Output of a DFT surrogate (not first-principles results)

Calculations on Cd migration by the vacancy mechanism in Cd2Nb2O7 [P-1] (charge: 2, path: the easiest) with ML-r2SCAN on a learned potential's paths yield a migration barrier Em of 1.07 eV.
Calculations on orthorhombic Cl3Th(011) surface [Pmmn] with ML-r2SCAN+rVV10 yield a VBM depth below vacuum of 4.64 eV.
Calculations on amorphous B63Ti19Zr18 oxide with ML-r²SCAN (remark: a learned potential made the glass) yield a dielectric constant κ (static) of 9.4.
Calculations on tetragonal Ba2Ge4KLiTe(001) surface [P-42m] (from the bulk band edges) with ML-HSE06 yield a VBM depth below vacuum of 2.52 eV.
Calculations on the (20-21) surface of UFeGa [P-62m] with ML-r²SCAN yield a surface energy σ of 1.45 J m-2.
With ML-HSE06 with spin–orbit coupling, we obtain for the GaSb0.0625As0.9375–Ge heterointerface on Si0.125Ge0.875(001) (remark: this method failed a lab check) an electron barrier from the first layer into the second layer of 0.07 eV.
With ML-r2SCAN+rVV10, we obtain for As and Sb on each other's sites in In4SbAs3 [P-43m] (charge: 0) an energy cost of swapping two nearby atoms of -0.18 eV.
With ML-r²SCAN, we obtain for monoclinic S2SeZn3 [Cc] a shear elastic modulus of 33.9 GPa.